Read every value below as a machine-learned estimate of what the stated method would give, not as a calculation or measurement. Some random noise has been added.

According to estimated r2SCAN, the segregation energy per atom (most stable interface position minus a position inside the semiconductor) for one H atom in an interstitial position at the Si(001) face beneath a layer of amorphous Ho2Si2O7 (remark: an idealized interface; a learned potential made the glass) equals -2.1 eV.
The estimated r2SCAN functional places the interface segregation energy (lowest-energy interface site minus semiconductor bulk site) for an extra Ti atom between lattice sites at the interface that Si(001) forms with amorphous Si0.7Ge0.3O2 (remark: an idealized interface; a learned potential made the glass) at about -3.1 eV.
Here the bulk-to-interface transfer energy (dopant energy at the best interface site minus that in the semiconductor) for an interface between Ta2Si (CuAl2 type) and SiGe(001) containing an extra Mo atom between lattice sites (remark: an idealized interface) is given by estimated r2SCAN as -2.53 eV.
The predicted segregation energy per dopant atom for In on the Si sublattice at the interface of Si(111) with an overlayer of Ir2Si (remark: an idealized interface), using estimated r2SCAN, is -1.6 eV.
